Rough figures, taken from calculations and perturbed at random.

Entry for Te in place of N at the interface of AlN on GaN(0001) (2.85×10¹⁴ per cm²): approximate HSE segregation energy (from the interior of GaN) = -0.1 eV.
For the Si0.75Ge0.25/Si(110) heterostructure with an interfacial Ge or Si atom replaced by C (1.19×10¹⁴ per cm²) (remark: the alloy is an ordered stand-in), approximate r²SCAN gives the segregation energy (from the interior of Si) as about -0.1 eV.
Approximate HSE predicts the segregation energy (from the interior of Si) for the Si0.5Ge0.5/Si(111) heterostructure with an interfacial Ge or Si atom replaced by S (1.95×10¹⁴ per cm²) (remark: the alloy is an ordered stand-in) to be -0.14 eV.
Approximate HSE puts the segregation energy (from the interior of AlN) for As incorporated on the N sublattice at the AlN-on-GaN(0001) interface (2.85×10¹⁴ per cm²) at about -1.44 eV.
With approximate r²SCAN, the segregation energy (from the interior of Si) for the F interstitial at the interface between Ge and the Si(110) substrate (1.59×10¹⁴ per cm²) is 0.00 eV.
Property: segregation energy (from the interior of InP); system: the hydrogen interstitial at the interface between In0.5Ga0.5As and the InP(001) substrate (1.43×10¹⁴ per cm²); approximate HSE value: about 0.02 eV.
In the approximate HSE description of interfacial Br_i in GaP/Si(001) (1.69×10¹⁴ per cm²), the segregation energy (from the interior of GaP) is -0.5 eV.
Approximate r²SCAN puts the segregation energy (from the interior of In0.5Ga0.5P) for N incorporated on the P sublattice at the In0.5Al0.5P-on-In0.5Ga0.5P(001) interface (0.78×10¹⁴ per cm²) at -0.64 eV.
Entry for the Si0.75Ge0.25/Si(001) heterostructure with an interfacial Ge or Si atom replaced by In (0.84×10¹⁴ per cm²) (remark: the alloy is an ordered stand-in): approximate r²SCAN segregation energy (from the interior of Si0.75Ge0.25) = about 0.1 eV.
Approximate r²SCAN puts the segregation energy (from the interior of Ge) for Tl in place of Ge or Si at the interface of Ge on Si(001) (0.84×10¹⁴ per cm²) at 0.04 eV.
Turning to the Si0.5Ge0.5/Si(111) heterostructure with an interfacial Ge or Si atom replaced by Ga (1.95×10¹⁴ per cm²) (remark: the alloy is an ordered stand-in), the approximate r²SCAN segregation energy (from the interior of Si0.5Ge0.5) amounts to about 0.06 eV.
The approximate HSE number for the segregation energy (from the interior of Al0.25Ga0.75N) of P incorporated on the N sublattice at the Al0.25Ga0.75N-on-GaN(0001) interface (2.85×10¹⁴ per cm²) is about -0.26 eV.
